Surrogate-model predictions

compound	theory	W_sep [J/m^2]
P63/mmc Cd(10-11) on P63/mmc Nb2AlC(10-10)	ML-r2SCAN+rVV10	2.01